| formula | method | remark | W_sep [J/m²] |
|---|---|---|---|
| BaSiO₃ (001) covered by PrOI (001) | ML-r²SCAN+rVV10 | this method failed a lab check | 0.24 |
| BaCu₂Se₂ (001) covered by RhTe (101̄1) | ML-r²SCAN+rVV10 | this method failed a lab check | 1.28 |
| ThSe (100) covered by TiN (100) | ML-r²SCAN+rVV10 | this method failed a lab check | 1.13 |
| hexagonal BN (0001) covered by Pd₃Te₂ (010) | ML-r²SCAN+rVV10 | this method failed a lab check | 0.43 |
| Fm-3m KCl(100) on Fddd Sc2S3(111) | ML-r²SCAN+rVV10 | this method failed a lab check | 0.34 |
| I23 Bi12GeO20(110) on P3121 Te(10-10), fit 2 | ML-r²SCAN+rVV10 | this method failed a lab check | 0.32 |
| Cu (100) covered by NbIr₃ (110), coincidence cell 4 | ML-r²SCAN+rVV10 | this method failed a lab check | 3.98 |
| ErSb (100) covered by Pt (100) | ML-r²SCAN+rVV10 | this method failed a lab check | 3.31 |
| HfSe₃ (001) covered by InGaO₃ (101̄2) | ML-r²SCAN+rVV10 | this method failed a lab check | 0.32 |
| Cu₂ZnSnS₄ (100) covered by cubic GeTe (100) | ML-r²SCAN+rVV10 | this method failed a lab check | 0.64 |
| I4/mcm Ta2Ni(110) on P21/c LaTaO4(001) | ML-r²SCAN+rVV10 | this method failed a lab check | 2.48 |
| SrWO₄ (001) covered by RhSi (110), coincidence cell 2 | ML-r²SCAN+rVV10 | this method failed a lab check | 0.63 |
| SnO₂ (100) covered by V (100), coincidence cell 2 | ML-r²SCAN+rVV10 | this method failed a lab check | 4.75 |
| SrNb₂O₆ (010) covered by tetragonal PbTiO₃ (100) | ML-r²SCAN+rVV10 | this method failed a lab check | 1.85 |
| LiCoO₂ (0001) covered by MgSe (100), coincidence cell 2 | ML-r²SCAN+rVV10 | this method failed a lab check | 0.50 |
| Pm-3m ScAl3(110) on P6222 NbSi2(0001) | ML-r²SCAN+rVV10 | this method failed a lab check | 3.05 |
| AgScSe₂ (101̄0) covered by MnSe (100), coincidence cell 3 | ML-r²SCAN+rVV10 | this method failed a lab check | 0.69 |
| ZnSe (110) covered by TlBiTe₂ (101̄4) | ML-r²SCAN+rVV10 | this method failed a lab check | 0.36 |
| WSi₂ (001) covered by CuTe (001) | ML-r²SCAN+rVV10 | this method failed a lab check | 0.74 |
| Si (100) covered by Ba₃SnO (100) | ML-r²SCAN+rVV10 | this method failed a lab check | 1.97 |
| Fm-3m NaH(100) on P42/mnm RuO2(110) | ML-r²SCAN+rVV10 | this method failed a lab check | 1.07 |
| CuInSe₂ (101) covered by Bi₂Te₂S (0001) | ML-r²SCAN+rVV10 | this method failed a lab check | 0.21 |
| CdTe (110) covered by SmRh (110) | ML-r²SCAN+rVV10 | this method failed a lab check | 1.50 |
| ZrRh₃ (100) covered by GeSb₂Te₄ (0001) | ML-r²SCAN+rVV10 | this method failed a lab check | 2.56 |
| A-type Dy₂O₃ (0001) covered by Ti₅Si₃ (0001) | ML-r²SCAN+rVV10 | this method failed a lab check | 1.81 |
| Sn₂S₃ (001) covered by MgBr₂ (0001) | ML-r²SCAN+rVV10 | this method failed a lab check | 0.17 |
| Mg₂Ge (111) covered by YScO₃ (001) | ML-r²SCAN+rVV10 | this method failed a lab check | 1.15 |
| I4/mcm Pt3Ge(101) on Fm-3m CaO(100) | ML-r²SCAN+rVV10 | this method failed a lab check | 1.25 |
| Be₂C (111) covered by Nb₂Se₃ (101̄) | ML-r²SCAN+rVV10 | this method failed a lab check | 0.45 |
| Sr₂Ta₂O₇ (010) covered by K (110) | ML-r²SCAN+rVV10 | this method failed a lab check | 0.71 |
| AgCl (100) covered by SnS₂ (0001) | ML-r²SCAN+rVV10 | this method failed a lab check | 0.37 |
| P-3m1 PtSe2(0001) on Fm-3m ZrO2(111) | ML-r²SCAN+rVV10 | this method failed a lab check | 0.40 |